Surrogate-model predictions

{"compound": "polar orthorhombic HfO2", "space_group": "#29", "system": "(W_Hf + W_Hf) complex", "method": "ML-estimated HSE06", "binding energy Eb (neutral pair from neutral constituents, > 0 is attractive) [eV]": 0.23}
{"compound": "m-O2Zr", "system": "(Ba_Zr + Y_Zr) complex", "method": "estimated HSE06", "binding energy Eb (Fermi energy at mid-gap, > 0 is attractive) [eV]": -0.25}